Estimates for ideal, clean interfaces

With ML-r2SCAN+rVV10, we obtain for a Cu₃Au(111) [Pm3̄m]/YbHg(110) [Pm3̄m] junction an ideal work of separation of 2.46 J m-2.

With ML-r2SCAN+rVV10, we obtain for an Ag(110) [Fm3̄m]/KHoS₂(0001) [R3̄m] junction (remark: this method failed a lab check: work of separation) an ideal work of separation of 0.32 J m-2.